# Values estimated by a neural network for known or invented materials

When the Ta₂NS₂ homobilayer is calculated with ML-r2SCAN+rVV10 (remark: this method failed a lab check), the work of separation is 0.370 J/m². We ran ML-r2SCAN+rVV10 on the Al₂Se₅ homobilayer (remark: this method failed a lab check) and found that its work of separation is 0.269 J/m². We ran ML-r2SCAN+rVV10 on the SnCPH₃O₃ homobilayer (remark: this method failed a lab check) and found that its work of separation is 0.205 J/m². When the RhCuSe₄ homobilayer is calculated with ML-r2SCAN+rVV10 (remark: this method failed a lab check), the work of separation is 0.529 J/m². We ran ML-r2SCAN+rVV10 on bilayer Ta2MoS6 (remark: this method failed a lab check) and found that its work of separation is 0.368 J/m². When bilayer ThLaBr6 is calculated with ML-r2SCAN+rVV10 (remark: this method failed a lab check), the work of separation is 0.243 J/m². We ran ML-r2SCAN+rVV10 on the PdSO₃ homobilayer (remark: this method failed a lab check) and found that its work of separation is 0.309 J/m². We ran ML-r2SCAN+rVV10 on the ZnPSe₃ homobilayer (remark: this method failed a lab check) and found that its work of separation is 0.260 J/m². When the ScBr₃ homobilayer is calculated with ML-r2SCAN+rVV10 (remark: this method failed a lab check), the work of separation is 0.179 J/m². We ran ML-r2SCAN+rVV10 on the NbV₂Te₂ homobilayer (remark: this method failed a lab check) and found that its work of separation is 0.381 J/m². We ran ML-r2SCAN+rVV10 on bilayer NbOBr2 (remark: this method failed a lab check) and found that its work of separation is 0.226 J/m². When the Al₂Ge₄O₁₁ homobilayer is calculated with ML-r2SCAN+rVV10 (remark: this method failed a lab check), the work of separation is 0.335 J/m².